Estimates for ideal, clean interfaces

formula, functional, remark, work of separation [J/m²]
β-Mg2Si(110) with a hexagonal AlB2(10-12) overlayer, ML-estimated r2SCAN+rVV10, this method failed a lab check: work of separation, 1.77
film of Rh(111) on MgTiO3(10−14) (ilmenite structure), ML-estimated r2SCAN+rVV10, this method failed a lab check: a work of adhesion's change between two substrates, 1.2
P4/mcc TaTe4(100) on Im-3m W(110), ML-estimated r2SCAN+rVV10, -, 2.1
cubic Ca3SnO(110) with an orthorhombic InI(010) overlayer, ML-estimated r2SCAN+rVV10, -, 0.81
tetragonal SrWO4(112) with a tetragonal NbAs(103) overlayer, ML-estimated r2SCAN+rVV10, this method failed a lab check: work of separation, 0.98
Os(0001) on TaN-ended TaN(11−21) (ε-TaN structure), ML-estimated r2SCAN+rVV10, "this method has passed no lab check, and failed one on pairs that react", 3.65
NaCl-type LiH(100) with a trigonal Ce2N2Se(01-11) overlayer, ML-estimated r2SCAN+rVV10, -, 0.57
film of CuPd(110) on PtSi(111) (MnP structure), ML-estimated r2SCAN+rVV10, "this method has passed no lab check, and failed one on pairs that react", 3.18
cubic CoAl(110) with an orthorhombic Nb2C(011) overlayer, ML-estimated r2SCAN+rVV10, -, 2.93
monoclinic TaTe2(20-1) with a tetragonal TiH2(101) overlayer, ML-estimated r2SCAN+rVV10, -, 0.7
orthorhombic BaAg2(112) with a hexagonal LaGa2(10-12) overlayer, ML-estimated r2SCAN+rVV10, -, 1.47
P2/c YTaO4(001) on Pna21 LiB3O5(210), ML-estimated r2SCAN+rVV10, -, 1.33
hexagonal LiO(11-20) with a L12 TmIn3(110) overlayer, ML-estimated r2SCAN+rVV10, this method failed a lab check: work of separation, 3.23
monoclinic Ni5Ge3(110) with an AlB2-type ThNi2(10-11) overlayer, ML-estimated r2SCAN+rVV10, -, 3.16
cubic YSe(100) with a tetragonal Mo3B2(201) overlayer, ML-estimated r2SCAN+rVV10, -, 1.98
monoclinic TiO(201) with a CrB-type NiB(010) overlayer, ML-estimated r2SCAN+rVV10, -, 2.59